# A fitted model's guesses for known or invented materials

[ML-r2SCAN with HSE06 band edges] GaP(110) contacted by TiAl3 (remark: this method failed a lab check): electron barrier = 1.06 eV
[ML-r2SCAN with HSE06 band edges] O-terminated diamond(100) contacted by Sb (remark: this method failed a lab check): electron barrier = 2.89 eV
[ML-r2SCAN with HSE06 band edges] F-terminated diamond(100) contacted by W (remark: this method failed a lab check): electron barrier = 1.19 eV
[ML-r2SCAN with HSE06 band edges] Rh2Si on α-Ga2O3(11-20) (remark: this method failed a lab check): electron barrier = 0.64 eV
[ML-r2SCAN with HSE06 band edges] InGaAs2(001) contacted by ScIr (remark: this method failed a lab check): electron barrier = -0.25 eV
[ML-r2SCAN with HSE06 band edges] InAlP2(001) contacted by Fe (remark: this method failed a lab check): electron barrier = 1.08 eV
[ML-r2SCAN with HSE06 band edges] BeTe(110) contacted by ZrOs2 (remark: this method failed a lab check): electron barrier = 1.47 eV
[ML-r2SCAN with HSE06 band edges] WRh3 on 4H-SiC(0001) (remark: this method failed a lab check): electron barrier = 1.83 eV
[ML-r2SCAN with HSE06 band edges] β-Ga2O3(-201) contacted by Re2P (remark: this method failed a lab check): electron barrier = 0.53 eV
[ML-r2SCAN with HSE06 band edges] AlGaN2(10-10) contacted by Hf3Si2 (remark: this method failed a lab check): electron barrier = 1.40 eV
[ML-r2SCAN with HSE06 band edges] AlN(000-1) contacted by Ti2Ga3 (remark: this method failed a lab check): electron barrier = 2.36 eV
[ML-r2SCAN with HSE06 band edges] AlN(10-10) contacted by Gd3Si5 (remark: this method failed a lab check; 4f levels left out): electron barrier = 2.40 eV